orthorhombic Ca2BiO6As in Cmc21, No. 36, N_{O} center; ML-DD-RSH-CAM (remark: further charges may be stable); transition level above valence band (+1/0): 1.15 eV
rhombohedral CsSbF6 (cesium hexafluoroantimonate) in R-3, No. 148, Co_{Sb} center; ML-HSE06 (remark: further charges may be stable); transition level above valence band (+1/0): 1.06 eV
Cd3Te2S in Cc, In on Cd's site; ML-r2SCAN+rVV10 with HSE06 band edges (remark: further charges may be stable); transition level above valence band (+1/0): 1.54 eV
hexagonal In4TeC3O14 in P65, No. 170, C_{In} center; ML-DD-RSH-CAM (remark: further charges may be stable); transition level above valence band (+1/0): 3.85 eV
Bi2(SO3)3 in P21/c, F on O's site; ML-r2SCAN with HSE06 band edges (remark: further charges may be stable); transition level above valence band (+1/0): 2.46 eV
trigonal CdMgRbFrP2 in P312, No. 149, v_{P} center; ML-DD-RSH-CAM (remark: further charges may be stable); transition level above valence band (+1/0): 1.57 eV
Y2O3 in Pnma, Zr on Y's site; ML-HSE06 (remark: further charges may be stable); transition level above valence band (+1/0): 4.17 eV
monoclinic Sr3AlO3P in P2/c, No. 13, O_{P} center; ML-HSE06 (remark: further charges may be stable); transition level above valence band (+1/0): 2.01 eV
monoclinic TaAlCaO5 in C2/c, No. 15, substitutional vanadium impurity at the Ta site; ML-HSE06 (remark: further charges may be stable); transition level above valence band (+1/0): 1.00 eV
cubic NbCu3Te4 in P-43m, No. 215, F_{Te} center; ML-HSE06 (remark: further charges may be stable); transition level above valence band (+1/0): 1.04 eV
hexagonal WOS in P-6m2, No. 187, H_{i} center; ML-DD-RSH-CAM (remark: further charges may be stable); transition level above valence band (+1/0): 1.43 eV
orthorhombic TcK3O3 in Cmcm, No. 63, v_{Tc} center; ML-r2SCAN with HSE06 band edges (remark: further charges may be stable); transition level above valence band (+1/0): 1.38 eV
cubic Al3GaAs4 in P-43m, No. 215, substitutional vanadium impurity at the Al site; ML-HSE06 (remark: further charges may be stable); transition level above valence band (+1/0): 0.01 eV
monoclinic Cu2SiSe3 in Cc, No. 9, P_{Si} center; ML-HSE06 (remark: further charges may be stable); transition level above valence band (+1/0): 0.29 eV
Na4Ba2SrAs4 in Immm, Na vacancy; ML-HSE06 (remark: further charges may be stable); transition level above valence band (+1/0): 0.04 eV
orthorhombic BaZrS3 (barium zirconium sulfide) in Pnma, No. 62, Pm_{Ba} center; ML-HSE06 (remark: further charges may be stable; 4f levels left out); transition level above valence band (+1/0): 1.84 eV